| Crystal | Space group | Theory | Largest shear thickness coupling k2 [%] |
|---|---|---|---|
| Ga7S10 | R32 | ML-r2SCAN+rVV10 and r2SCAN | 0.1 |
| HgCaSiSe4 | Ama2 | ML-r2SCAN+rVV10 and r2SCAN | 5.7 |
| ordered Cd0.8Hg0.2Te | I-4 | ML-r2SCAN+rVV10 and r2SCAN | 0.4 |
| MgCaO2 | Pna2_1 | ML-r²SCAN | 43.2 |